- Au1 K1 (No. 225): ML-r2SCAN crystallographic density D<sub>x</sub> 4.99 g/cc
- Al1 Cu2 Mg3 (No. 227): ML-r2SCAN interband imaginary permittivity ε″ at 1.5 eV 50.6
- Mg1 N2 Si1 (No. 122): ML-r2SCAN longitudinal piezoelectric g constant maximised over direction 40 mV m/N
- La3Zr3MnTe2 (P-62m): ML-r2SCAN N(E<sub>F</sub>) with SOC 0.71 per eV per atom